Estimates for ideal, clean interfaces

crystal & functional & remark & interfacial work of separation [J/m²] \\
\hline
Pm$\bar{3}$m YB$_{6}$ (110)/Cmmm Ta$_{5}$B$_{6}$ (010) stack & surrogate r²SCAN+rVV10 & - & 3.9 \\
Pnma PtSi(100) on P4/mmm CoPt(100) & surrogate r²SCAN+rVV10 & - & 3.8 \\
Fm-3m YSe(100) on Fm-3m LiH(100) & surrogate r²SCAN+rVV10 & this method failed a lab check: work of separation & 0.3 \\
P6$_{3}$/mmc Ti$_{3}$SiC$_{2}$ (0001)/Fm$\bar{3}$m CeO$_{2}$ (110) stack & surrogate r²SCAN+rVV10 & this method failed a lab check: work of separation & 3.4 \\